Estimates, from a fitted model

ML-estimated transverse velocity of Ti2NiIr is 2.39 km/s at RT.